Estimates from a network trained on simulations for real and hypothetical materials (not first-principles results).

Crystal & Space group & Functional & Estimated bandgap energy [eV] \\
\hline
CsLi8Zn7B7O22 & P4/nmm & ML-DFT-r2SCAN & 3.45 \\
ScAuAg & Pnma & ML-DFT-r2SCAN & 0.00 \\